Neural-network predictions for known or invented materials (not first-principles results):

When Zr2SO6 [I41/acd] is calculated with ML-r2SCAN, the direction-averaged coefficient of linear thermal expansion (CLTE) at room temperature is 6.7 10⁻⁶/K.
When LiPdCu4 [Cm] is calculated with ML-r2SCAN, the E_form is -0.10 eV per atom.